Values estimated by a neural network for possibly hypothetical materials (not calculations):

[ML-r2SCAN] orthorhombic ScInC (space group No. 63): ρ(300 K) = 18.5 μΩ cm
[ML-r2SCAN] monoclinic K₂RuOs₃O₁₂ (space group No. 5): incompressibility = 110 GPa
[ML-r²SCAN+rVV10] a-Te₀.₇₉B₀.₂₁O₁.₄₀₂N₀.₃₂₉ (remark: a learned potential made the glass): mass density (ρ) = 5.09 g/cc
[ML-r2SCAN] monoclinic PbGd₈O₁₃ (space group No. 12): predicted band-gap energy = 2.83 eV
[ML-OFR2] monoclinic V₂Ag (space group No. 11): predicted band-gap energy = 0.00 eV
[ML-r²SCAN, quasi-harmonic to first order] zinc-blende boron antimonide: r2SCAN-calculated average linear thermal expansivity at T = 300 K = 4.8 ×10⁻⁶ K⁻¹
[ML-HSE06] monoclinic K₂CoO₃ (space group No. 5): high-frequency dielectric constant ε∞ = 3.37
[ML-r2SCAN] triclinic Y₆AgSi₂S₁₄ (space group No. 1): electron effective mass m* = 7.1 m_0
[ML-r²SCAN+rVV10 with HSE06 band edges] In(101)/zinc blende-structured SiC(110) interface: Schottky barrier height for electrons = 0.56 eV
[ML-r²SCAN+rVV10 with HSE06 band edges] NaCl(100) (Fm3̄m) on top of IrF₃(0001) (R3̄c): valence-band edge of the film above that of the substrate = -2.06 eV
[ML-r2SCAN] trigonal Ti₂N₂S (space group No. 164): predicted band-gap energy = 0.00 eV
[ML-r²SCAN+rVV10 with HSE06 band edges] Ga₄GeO₈(001) (C2/m) on top of SiGe(110) (F4̄3m): valence-band edge of the film above that of the substrate = -3.51 eV